Estimated by a model fitted to DFT

[ML-HSE06 hybrid DFT] wurtzite beryllia [P6_3mc, #186], iron interstitial paired with a carbon substitutional on beryllium: E_b for (C(Be)–Fe(i)) (q = -3) formed from C(Be) (q = -2) + Fe(i) (q = -1) (> 0 is attractive) = 3.92 eV
[ML-estimated HSE06 hybrid DFT] α-quartz silicon dioxide [P3_221, #154], zirconium substitutional on silicon paired with a copper substitutional on silicon: E_b for (Cu(Si)–Zr(Si)) (q = -3) formed from Cu(Si) (q = -3) + Zr(Si) (q = 0) (> 0 is attractive) = 0.4 eV